Predictions of a model fitted to DFT for materials that may not exist.

amorphous Ga6As25Te18Se51 | ML-r2SCAN+D3 (remark: a learned potential made the glass) | predicted band gap (tail states excluded): 1.3 eV
amorphous As61Sb39 | ML-DFT-HSE06 (remark: a learned potential made the glass) | predicted band gap (tail states excluded): 1.4 eV
amorphous Te42Rh31La27 oxide | ML-DFT-HSE06 (remark: a learned potential made the glass) | predicted gap with tail states: 3.7 eV
amorphous As22Sb25Te13Se40 | ML-DFT-HSE06 (remark: a learned potential made the glass) | predicted band gap (tail states excluded): 1.7 eV
amorphous Si0.53Al0.47O1.373N0.261 | ML-DFT-r2SCAN (remark: a learned potential made the glass) | predicted gap with tail states: 3.8 eV
amorphous Mg0.44Si0.34La0.22O0.95N0.334 | ML-DFT-HSE06 (remark: a learned potential made the glass) | predicted gap with tail states: 4.0 eV
amorphous 35Al2O3·31.7Y2O3·33.3SiO2 | ML-DFT-HSE06 (remark: a learned potential made the glass) | predicted gap with tail states: 5.5 eV
amorphous Ge21Sb22S57 | ML-r2SCAN+D3 (remark: a learned potential made the glass) | predicted band gap (tail states excluded): 1.9 eV
amorphous 52.5SiO2·46.5TiO2·1Sc2O3 | ML-DFT-r2SCAN (remark: a learned potential made the glass) | predicted gap with tail states: 3.2 eV
amorphous Sc17Se75S8 | ML-DFT-HSE06 (remark: a learned potential made the glass) | predicted band gap (tail states excluded): 2.1 eV
amorphous Sb11Te46Se43 | ML-r2SCAN+D3 (remark: a learned potential made the glass) | predicted band gap (tail states excluded): 1.0 eV
amorphous Si4Sb12Te67S17 | ML-r2SCAN+D3 (remark: a learned potential made the glass) | predicted band gap (tail states excluded): 1.0 eV
amorphous Ge14Te14Se72 | ML-r2SCAN+D3 (remark: a learned potential made the glass) | predicted band gap (tail states excluded): 1.5 eV
amorphous Si92Mg5Ti3 oxynitride with 33% N | ML-DFT-HSE06 (remark: a learned potential made the glass) | predicted gap with tail states: 3.5 eV
amorphous 49.3Y2O3·28.4GeO2·22.4TiO2 | ML-DFT-HSE06 (remark: a learned potential made the glass) | predicted gap with tail states: 4.7 eV
amorphous Ga9Si81Sb10 | ML-DFT-HSE06 (remark: a learned potential made the glass) | predicted band gap (tail states excluded): 1.9 eV
amorphous Ga60Si40 oxynitride with 39% N | ML-DFT-r2SCAN (remark: a learned potential made the glass) | predicted gap with tail states: 2.6 eV
amorphous Sb8Ta3S89 | ML-r2SCAN+D3 (remark: a learned potential made the glass) | predicted band gap (tail states excluded): 1.9 eV
amorphous Al60Se40 oxynitride with 10% N | ML-DFT-HSE06 (remark: a learned potential made the glass) | predicted gap with tail states: 4.1 eV
amorphous Si0.65Mg0.35O0.967N0.455 | ML-DFT-r2SCAN (remark: a learned potential made the glass) | predicted gap with tail states: 3.4 eV
amorphous Ga8Ge39As24Se29 | ML-r2SCAN+D3 (remark: a learned potential made the glass) | predicted band gap (tail states excluded): 1.3 eV
amorphous Ge18Si19Se63 | ML-r2SCAN+D3 (remark: a learned potential made the glass) | predicted band gap (tail states excluded): 2.0 eV
amorphous As13Se87 | ML-r2SCAN+D3 (remark: a learned potential made the glass) | predicted band gap (tail states excluded): 1.6 eV
amorphous Ge44Ga6Te50 | ML-DFT-HSE06 (remark: a learned potential made the glass) | predicted band gap (tail states excluded): 1.3 eV
amorphous Ga32Se68 | ML-DFT-HSE06 (remark: a learned potential made the glass) | predicted band gap (tail states excluded): 2.1 eV
amorphous Si0.48Mg0.44Y0.08O1.366N0.103 | ML-DFT-r2SCAN (remark: a learned potential made the glass) | predicted gap with tail states: 3.8 eV
amorphous Ge21Se65S14 | ML-DFT-HSE06 (remark: a learned potential made the glass) | predicted band gap (tail states excluded): 2.5 eV
amorphous Si47Sc25Pt21Mg7 oxide | ML-DFT-r2SCAN (remark: a learned potential made the glass) | predicted gap with tail states: 3.4 eV
amorphous Si46Ta38Y16 oxide | ML-DFT-HSE06 (remark: a learned potential made the glass) | predicted gap with tail states: 5.1 eV
amorphous As29Se71 | ML-DFT-HSE06 (remark: a learned potential made the glass) | predicted band gap (tail states excluded): 2.2 eV
amorphous Si59Y31Ti10 oxide | ML-DFT-r2SCAN (remark: a learned potential made the glass) | predicted gap with tail states: 3.5 eV
amorphous Si21Se79 | ML-DFT-HSE06 (remark: a learned potential made the glass) | predicted band gap (tail states excluded): 2.6 eV